crystal  space group  method  optical dielectric constant
In4P2Pb3O11  P21/m  ML-DFT-HSE06  4.67